{"compound": "Cs4K2ZrGe2Te11", "space_group": "P2", "method": "ML-r2SCAN+rVV10", "F_vib including zero-point energy at 50 K [meV per atom]": 14}
{"compound": "ScInO3", "space_group": "C2/c", "method": "ML-r2SCAN", "F_vib including zero-point energy at 50 K [meV per atom]": 64}
{"compound": "SrTi2F11", "space_group": "P-1", "method": "ML-r2SCAN", "F_vib including zero-point energy at 50 K [meV per atom]": 51}
{"compound": "Sc3GaO6", "space_group": "Cmc2_1", "method": "ML-r2SCAN", "F_vib including zero-point energy at 50 K [meV per atom]": 70}
{"compound": "La2GaCrSe6", "space_group": "C2/m", "method": "ML-r2SCAN+U", "F_vib including zero-point energy at 50 K [meV per atom]": 25}
{"compound": "KPrGeSe4", "space_group": "P21", "method": "ML-r2SCAN+rVV10", "F_vib including zero-point energy at 50 K [meV per atom]": 24}
{"compound": "NaLiDy21Ga7S43", "space_group": "Cmc2_1", "method": "ML-r2SCAN", "F_vib including zero-point energy at 50 K [meV per atom]": 36}
{"compound": "C8H11N3O3S", "space_group": "P-1", "method": "ML-r2SCAN+rVV10", "F_vib including zero-point energy at 50 K [meV per atom]": 206}
{"compound": "AlCr5AgTe9Se", "space_group": "P1", "method": "ML-r2SCAN+rVV10", "F_vib including zero-point energy at 50 K [meV per atom]": 26}
{"compound": "Bi2Te3", "space_group": "Pnma", "method": "ML-r2SCAN+rVV10", "F_vib including zero-point energy at 50 K [meV per atom]": 12}
{"compound": "ordered GeTe0.875S0.125", "space_group": "P-1", "method": "ML-r2SCAN+rVV10", "F_vib including zero-point energy at 50 K [meV per atom]": 20}
{"compound": "Zn2InAsP4", "space_group": "I-4", "method": "ML-r2SCAN", "F_vib including zero-point energy at 50 K [meV per atom]": 42}